This document contains no calculations or measurements, only machine-learned estimates of what each named method would give. Some random noise has been added.

Entry for interstitial Co next to interstitial Sc in ceria (CeO2) (Fm-3m): surrogate HSE06 pairing energy (> 0 is attractive) for neutral defects = 1.1 eV.
Here the pair binding energy (neutral charge states, negative if unbound) for a pair of adjacent defects in monolayer MoSe2 comprising one chlorine atom in place of a host Se atom and one sulfur atom in place of a host Se atom is given by surrogate HSE06 as 0.6 eV.
The short answer is that the surrogate HSE06 pair binding energy for a defect pair in monolayer MoTe2 with substitutional titanium on the Te site next to substitutional bismuth on the Mo site (remark: all defects neutral) is about 0.9 eV.
For indium substituting for lanthanum adjacent to sulfur substituting for oxygen (In_{La}–S_{O}) in hexagonal lanthanum sesquioxide (P-3m1), the pairing energy (neutral defects, positive means attraction) expected from surrogate HSE06 is 0.52 eV.
The entry for the W_Si–H_i pair in sinoite (Si2N2O) records the surrogate HSE06 pairing energy for neutral defects (positive means attraction) as about 4.6 eV.
If you need the binding energy (positive if they attract) (between neutral defects) for the complex formed by an As dopant on a S site and an interstitial Li atom in 2H-WS$_{2}$, surrogate HSE06 gives 1.5 eV.
The surrogate HSE06 binding energy (positive if they attract) (between neutral defects) for a Sb-for-N substitution next to a Sb-for-B substitution in c-boron nitride is -1.9 eV.
Property: pair binding energy (neutral defects, > 0 is attractive); system: the Au<sub>i</sub>-As<sub>Zn</sub> associate in wurtzite ZnO; surrogate HSE06 value: 1.62 eV.
Result for a vanadium interstitial complexed with substitutional Sn on the W site in tungstenite (WS<sub>2</sub>) (P6<sub>3</sub>/mmc), surrogate HSE06 level, binding energy of the complex for neutral defects (positive if bound): 1.7 eV.
Evaluating the pair binding energy (positive = bound) for neutral defects for the Hf–Hf complex (Hf_Ce–Hf_i) in ceria (CeO2) (Fm-3m, #225) with surrogate HSE06 gives about 1.11 eV.
